Surrogate-model predictions

[estimated r2SCAN+rVV10] Im-3m V(100) on Pmmn Cu3Al(001): W_sep = 3.45 J/m^2
[estimated r2SCAN+rVV10] AlAs(111)B with a PdTe2(0001) overlayer (remark: this method failed a lab check: work of separation): W_sep = 0.73 J/m^2
[estimated r2SCAN+rVV10] P63/m Ti3Se4(10-10) on P-4m2 InGaAs2(100) [zincblende (110)] (remark: this method failed a lab check: work of separation): W_sep = 0.96 J/m^2
[estimated r2SCAN+rVV10] LaCuOSe(101) with a LuPd(111) overlayer (remark: this method failed a lab check: work of separation): W_sep = 1.82 J/m^2
[estimated r2SCAN+rVV10] Pnma PtGe(011) on R-3m NaYS2(0001) (remark: this method failed a lab check: work of separation): W_sep = 0.48 J/m^2
[estimated r2SCAN+rVV10] Ag2BaGeS4(110) with a HoRh(111) overlayer (remark: this method failed a lab check: work of separation): W_sep = 2.39 J/m^2
[estimated r2SCAN+rVV10] I4/mmm Y2BiO2(101) on R-3m KDyS2(0001) (remark: this method failed a lab check: work of separation): W_sep = 0.91 J/m^2
[estimated r2SCAN+rVV10] Cmcm SrSn(010) on P63/m AcCl3(10-10) (remark: this method failed a lab check: work of separation): W_sep = 0.36 J/m^2
[estimated r2SCAN+rVV10] P6/mmm ThNi2(0001) on Pnma Pt2Ge3(001): W_sep = 3.37 J/m^2
[estimated r2SCAN+rVV10] VB(010) with a FeSn(10-10) overlayer: W_sep = 3.35 J/m^2
[estimated r2SCAN+rVV10] P63/mmc Re(0001) on Fm-3m NbN(100): W_sep = 3.35 J/m^2
[estimated r2SCAN+rVV10] Fm-3m PaN(111) on Cmcm TiSi2(001): W_sep = 3.17 J/m^2